formula & functional & remark & predicted Tauc gap [eV] \\
\hline
amorphous Sb75B11Al9Mg5 oxide & ML-r2SCAN with HSE06's shift & a learned potential made the glass; this method failed a lab check & 3.13 \\